ML estimates for known or invented materials.

[ML-r2SCAN+rVV10] AgHg2ScSe2S2 [Cm], V_{Se}^{×}, Se-rich: defect formation energy = 1.3 eV
[ML-r2SCAN+rVV10] Si5As2Se8 [P-3m1], V_{Si}^{×}, Si-rich: defect formation energy = -0.3 eV
[ML-r2SCAN+rVV10] TiTa8 [I4/mmm], neutral Ti vacancy, Ti-rich: defect formation energy = 2.9 eV
[ML-r2SCAN+rVV10] Cd2BeTe3 [P4_2/mnm], V_{Te}^{×}, Te-rich: defect formation energy = 2.4 eV
[ML-r2SCAN+rVV10] Ca4TeSe3 [R-3m], V_{Se}^{×}, Se-rich: defect formation energy = 5.2 eV
[ML-DFT-r2SCAN] Cu2CdGeTe4 [Pmn21], neutral Cd vacancy, Cd-rich: defect formation energy = 1.1 eV
[ML-DFT-r2SCAN] La3Cd2PS5 [P-1], V_{S}^{×}, S-rich: defect formation energy = 3.5 eV
[ML-DFT-r2SCAN] BaThInP3 [Cmcm], neutral In vacancy, In-rich: defect formation energy = 2.8 eV